According to ML-r2SCAN+U, Cu2NiSiTe5 [P1] (at 300 K) has a lattice thermal conductivity κ_pure of isotopically pure material of 2.7 W m-1 K-1.
According to ML-r2SCAN+U, Mg6MnO8 [No. 225] (at 300 K) has a lattice thermal conductivity κ_pure of isotopically pure material of 18 W m-1 K-1.